Surrogate-model predictions

We ran estimated HSE06 on a nearest-neighbor pair of Y substituting for Ga and a Be atom occupying a Ga site in β-Ga2O3 (remark: shallow levels aren't counted) and found that its thermodynamic charge transition level (+1/0) from the valence band is 0.7 eV.